Nb2O5(001) (P2_1/m) with a hexagonal LaSeF(0001) overlayer / ML-r2SCAN+rVV10 with HSE06 band edges / valence band step from Nb2O5 to LaSeF 3.31 eV
La1 Ni1 O6 Te1 in C2 / ML-HSE06, on the structure from r2SCAN / HSE06 electronic dielectric constant 4.29
Hf1 N4 Si2 in I-4 / ML-r²SCAN / bulk modulus B 166 GPa
Ir1 Zr3 in Pm-3n, (110) facet / ML-r²SCAN / E_surf 1.79 J m⁻²
B2 Mg1 O6 Sn1 in P-1 / ML-r2SCAN+U+rVV10 / formation enthalpy -2.58 eV per atom
R-3c TeO3(11-20) on F-43m CdS(111)A / ML-r2SCAN+rVV10 (remark: this method failed a lab check) / W_sep 1.75 J m⁻²
Cr2 Cs1 O8 Pd1 in P-3 / ML-r²SCAN / me* 4.3 m0
Ni3 Rh1 Sc4 in Pmm2 / ML-r²SCAN / ρ(300 K) 22.2 μΩ-cm